Approximate values from a learned model for possibly hypothetical materials

When trigonal BaMg$_2$Sb$_2$(0001) covered by cubic TbHg(111) is calculated with ML-r2SCAN+rVV10 with HSE06 band edges (remark: this method failed a lab check; 4f levels left out), the electron barrier is 0.28 eV.
When Al$_3$Sc(111) deposited on SnO$_2$(101) is calculated with ML-r2SCAN+rVV10 (remark: this method failed a lab check), the work of separation is 2.95 J/m².